Learned estimates of DFT results for real and hypothetical materials (not calculations)

Sr$_{3}$Pt on top of amorphous SiO$_{2}$
functional: ML-r2SCAN meta-GGA
remark: a learned potential made the glass
unrelaxed W$_{ad}$: 2.36 J m-2

AlPd on top of amorphous HfO$_{2}$, with 2 O/nm² at the interface
functional: ML-r2SCAN meta-GGA
remark: a learned potential made the glass
unrelaxed W$_{ad}$: 2.90 J m-2

crystalline Nb3TaC4 on amorphous HfO2 with 4.5 O/nm² between them
functional: ML-r2SCAN meta-GGA
remark: a learned potential made the glass
unrelaxed W$_{ad}$: 2.98 J m-2

crystalline Zr3HfN4 on amorphous HfSiO4
functional: ML-r2SCAN meta-GGA
remark: a learned potential made the glass
unrelaxed W$_{ad}$: 1.30 J m-2